amorphous As11Ga13S76 by ML-r²SCAN+D3 (remark: a learned potential made the glass) -> formation energy -0.16 eV/atom
Al4Y2Ba6O15 (P2/c, #13) by ML-r2SCAN -> formation energy -3.34 eV per atom
non-crystalline AlHfON (35 at.% Al, 7.7 at.% Hf, 36.1 at.% O and 21.2 at.% N) by ML-r²SCAN+rVV10 (remark: a learned potential made the glass) -> Young's modulus 180 GPa
amorphous Si48Zr44B8 oxynitride with 27% N by ML-r²SCAN with HSE06's shift (remark: a learned potential made the glass; this method failed a lab check) -> predicted Tauc gap 4.00 eV
Na3Sr2Hf3In3F22 (P-1) by ML-r2SCAN -> shear modulus 12.7 GPa
TiZrCaSrO6 (F-43m, #216), (331)-oriented surface by ML-r2SCAN -> ionization energy 5.97 eV
Ba3Na9Pr (C2/m, #12) by ML-r2SCAN -> bulk modulus 9.6 GPa
amorphous P18Se57Sn25 by ML-r²SCAN+rVV10 (remark: a learned potential made the glass) -> formation energy -0.18 eV/atom
junction between CdSe and Ga0.5In0.5As, coherently strained to (110)-oriented AlAs0.25Sb0.75 by ML-HSE06+SOC (remark: this method failed a lab check) -> hole barrier from the first layer into the second -0.87 eV
ZnMgSi2O6 orthopyroxene by ML-r2SCAN -> electron effective mass 0.44 electron masses
TaVO5 (P2_12_12_1, #19) by ML-r²SCAN+U+rVV10 -> shear modulus 39.3 GPa
TaCu3O6 (P2_1, #4) by ML-r²SCAN+U -> predicted band gap 0.45 eV
ReCaH9 (P6_3/mmc, #194) by ML-r2SCAN -> predicted band gap 3.89 eV
amorphous C58Si42 oxide by ML-r²SCAN+rVV10 (remark: a learned potential made the glass) -> density 2.47 g/cm³
non-crystalline Zr-Hf-Ge-O (cation ratio Zr:Hf:Ge = 68:23:9) by ML-r²SCAN+rVV10 (remark: a learned potential made the glass) -> Young's modulus 136 GPa
tetragonal HgI2 (001)/cubic CoSi2 (110), coincidence cell 3 by ML-r²SCAN+rVV10 (remark: this method failed a lab check) -> work of separation 0.51 J/m²